Machine-learning estimates, not calculations

{"formula": "P6₃/mmc Cd(0001)/Fd3̄m YIr₂(111) interface", "xc": "ML-predicted r2SCAN+rVV10", "ideal work of separation (W_sep) [J/m²]": 2.4}
{"formula": "Pm-3m PaIr3(100) on F-43m BN(100)", "xc": "ML-predicted r2SCAN+rVV10", "remark": "this method failed a lab check: work of separation", "ideal work of separation (W_sep) [J/m²]": 3.3}
{"formula": "P6₃/mmc ScTe(101̄3)/Fm3̄m Pt(100) interface", "xc": "ML-predicted r2SCAN+rVV10", "ideal work of separation (W_sep) [J/m²]": 4.2}
{"formula": "Pm-3m NdB6(111) on Fm-3m LaS(100)", "xc": "ML-predicted r2SCAN+rVV10", "ideal work of separation (W_sep) [J/m²]": 1.2}